## amorphous In15Sb16Te60Se9 (at.%)
ML-r2SCAN+rVV10 results
remark: a learned potential made the glass
density: 5.8 g/cm³

## orthorhombic La7YSi2C4 (Pmmm)
ML-r2SCAN+rVV10 results
bulk modulus: 64 GPa